These calculated values have been blurred a little, so none is exact.

The entry for Pt-vacancy-assisted migration of Pt-site Ge in fcc platinum (Fm-3m) records the approximate r2SCAN vacancy formation energy as about 0.87 eV.
When Ru-vacancy-assisted migration of Ru-site Sn in hcp ruthenium (P6_3/mmc) is treated with approximate r2SCAN, the vacancy formation energy is about 2.74 eV.
Density functional theory with approximate r2SCAN puts the vacancy formation energy for Au migration by the vacancy mechanism in Ti (P63/mmc, hcp, on Ti's site, paired with a vacancy of Ti) at 2.3 eV.
[approximate r2SCAN] The vacancy formation energy for Au-vacancy-assisted migration of Au-site Al in fcc gold (Fm-3m) is about 0.46 eV.
In this work, the vacancy formation energy for W-vacancy-assisted migration of W-site Zn in bcc tungsten (Im-3m) at the approximate r2SCAN level is about 3.36 eV.
For Ta-vacancy-assisted migration of Ta-site Mn in bcc tantalum (Im-3m), approximate r2SCAN gives the vacancy formation energy as 3.22 eV.
Note that the approximate r2SCAN vacancy formation energy for Nb-vacancy-assisted migration of Nb-site Re in bcc niobium (Im-3m) is 3.02 eV.
Approximate r2SCAN vacancy formation energy for Rh-vacancy-assisted migration of Rh-site Re in fcc rhodium (Fm-3m): 2.43 eV.
Our approximate r2SCAN estimate of the vacancy formation energy for Ru-vacancy-assisted migration of Ru-site W in hcp ruthenium (P6_3/mmc) is 2.77 eV.
Here the vacancy formation energy for Cu-vacancy-assisted migration of Cu-site Mg in fcc copper (Fm-3m) is given by approximate r2SCAN as 1.41 eV.
